Surrogate-model predictions for known or invented materials.

an ML model of a learned potential run on non-crystalline SiLaTaON (18.6 at.% Si, 13.9 at.% La, 4 at.% Ta, 54.6 at.% O and 8.9 at.% N) finished: density = 4.82 g cm⁻³